* SrH3 (P63/mmc, no. 194), (10-11) face, from the bulk band edges: ML-r²SCAN ionization potential 4.2 eV
* AgLaBaSeS2 (Cmcm, no. 63), (110) face, from the bulk band edges: ML-HSE06 ionization potential 5.6 eV